ML-r2SCAN predicts that SrAl2Co3Ir (I4mm) has a lowest plasmon energy of 14.5 eV.
ML-r2SCAN+U shifted to the HSE06 gap gives BeF2Mn2O2 (Pmma) a linear absorption coefficient (direct transitions, 589 nm) of 0.0 per μm.